Neural-network predictions for materials that may not exist (not simulated directly)

an ML model of a learned potential predicts that amorphous Ge21As13Al12S54 has a density (d) of 3.0 g cm⁻³.

ML-r2SCAN predicts that HfPd6Sn (Fm-3m) has a bulk resistivity at room temperature of 23 uOhm cm.